Estimates, from a fitted model

# ML-estimated total thermal conductivity [W/(m K)]; ML-estimated volume per atom V₀ [Å³ per atom]; ML-estimated bulk modulus [GPa]; ML-estimated highest optical phonon frequency [cm^-1]
Cs0.6Li0.4F: 0.77 19.5 29.0 330
Sr₃As₂S₈: 1.27 25 35.7 440
iron magnesium zirconium selenide (Fe₀.₁₃₆Mg₀.₀₃₄ZrSe₂): 2.36 24 47.4 260
CRhSn: 16.4 14.7 169 690
Li3YAg4Se5: 0.69 21 52 300
CsErGeS₄: 1.05 27 25.9 430
SrBe₂Ge₂Pd₂N₆: 6.3 12.2 127 950
magnesium tin oxide (Mg₃SnO) (Pm3̄m, No. 221): 2.89 16.8 78 360
Sr4BiSbO8: 1.21 15.6 109 670
Eu₃Si₂S₆: 1.60 24 46.4 500
BeSnAs2 (I-42d): 10.9 22 70 550
gallium thallium nitride (GaTl₀.₀₈N₀.₉₂): 18.3 12.1 181 720
ytterbium aluminum oxide (Yb₃AlO₆): 4.29 12.4 165 740
Cs4Ti2AgBrCl12: 0.374 29 18.2 360
La₄N₂O₃: 2.19 17.7 102 570
Ge₃NbAs₄: 10.3 20 74 290
lithium lutetium bismuth fluoride (Li₂LuBiF₈): 1.32 12.4 73 510
BiAgCl₂O: 0.470 21 46.2 540
PtEu(SiO₃)₂: 3.81 12.9 110 1000
intermetallic La₄BiMo₂Ru₁₀: 3.77 18.4 145 300
LaPrSe3: 1.12 27 67 210
rubidium silver telluride (RbAg₅Te₃): 0.193 27 34.6 170
Mg₂Ge₀.₁₉Si₀.₈₁: 4.15 21 55 290
cesium aluminum oxide (Cs₅AlO₄): 0.76 25 30.2 590
intermetallic Ir₀.₉₉Rh₀.₀₁: 148 14.1 352 200
As₂Sm₀.₄Ce₀.₆Ni₂: 12.0 16.4 101 280
lanthanum magnesium ruthenium oxide (La₂MgRuO₆): 3.07 12.3 149 700
CoH4(ClS)2: 2.18 15.4 18.1 2300
intermetallic CaFe₅Al₃: 11.8 14.7 107 380
NdSe₀.₁S₁.₉: 1.41 22 78 370
lithium aluminum silver selenide (Li₀.₇₉AlAg₀.₂₁Se₂): 1.56 23 41.3 430
barium lead bromide (BaPbBr₆) (R3̄, No. 148): 0.391 33 18.8 180